Estimates, from a fitted model

# ML-estimated second-order elastic constant C11 [GPa]; ML-estimated bulk modulus K [GPa]
AgBr0.2Cl0.8: 60, 43.1
CoEu2: 42.6, 21.7
Fe2Ga4O29Si6Tb6: 231, 160
SrAgF3 (Pm-3m): 104, 61
Cl15Cr3Li2Pd: 27.4, 17.3
NO3Y: 111, 74
Tm0.1Y0.9Rh3B: 331, 184
Fe0.16Ni0.84: 249, 184
YbGa3: 123, 70
Te0.8Sb6.2Mo3 (Im-3m, no. 229): 182, 113
B13N6Zn2: 396, 150
Hf0.79Y0.21O1.909: 352, 182
Cr3F14: 19.5, 14.7
Al0.8Co6.2568Ni0.0632W0.88: 282, 210
Al0.8La0.2Sb (F-43m, no. 216): 89, 56
Li7O18Re5: 118, 64